Learned estimates of DFT results for possibly hypothetical materials (not calculations):

crystal	space group	system	functional	remark	result
Ta2Pt3Se8	Pbam	interstitial Pt	ML-HSE06 hybrid DFT	further charges may be stable	donor level (0/+) above E$_{v}$ 0.56 eV
Ba$_{2}$Ni$_{3}$AgSn$_{4}$	P$\bar{4}$m2, No. 115	-	ML-r2SCAN meta-GGA	-	B$_{0}$ 68 GPa
Y2Te3	Immm	(010) surface	ML-r2SCAN+rVV10	-	surface energy per unit area 0.46 J m⁻²
lanthanum(001)/TaN-terminated ε-Fe2N-type ditantalum nitride ($\bar{1}$2$\bar{1}$1)	-	-	ML-r2SCAN+rVV10	this method failed a lab check	ideal work of separation 2.66 J m⁻²
amorphous Ta56La44	-	-	ML-r2SCAN meta-GGA	a learned potential made the glass	mass density (ρ) 10.33 g/cm³
bilayer NbNiTe3	-	-	ML-r2SCAN+rVV10	this method failed a lab check	W$_{sep}$ 0.359 J m⁻²
zirconium (Zr)	P6$_{3}$/mmc, No. 194	isolated In impurity	ML-r2SCAN meta-GGA	-	E$_{sol}$ relative to the pure solute element -0.91 eV
Hf$_{2}$Al$_{3}$	Fdd2, No. 43	interchange of one Al atom and one Hf atom, charge: 0	ML-r2SCAN meta-GGA	-	formation energy of a close antisite pair 2.71 eV